Machine-learning estimates for real and hypothetical materials (not simulated directly):

ML-r2SCAN+rVV10 predicts that RbScAl4CSSe5(010) in Cm has an ionization energy of 5.68 eV.

ML-r2SCAN+rVV10 predicts that AlSi2C2N(0001) in P3m1 has an ionization energy of 4.77 eV.